Estimated by a model fitted to DFT

{"compound": "tetragonal ZnGeP2(100) with an orthorhombic V2B3(010) overlayer", "method": "ML-predicted r2SCAN+rVV10", "remark": "this method failed a lab check: work of separation", "work of separation [J/m^2]": 2.82}
{"compound": "hexagonal Ho(10-11) with an orthorhombic YGe(001) overlayer", "method": "ML-predicted r2SCAN+rVV10", "work of separation [J/m^2]": 2.2}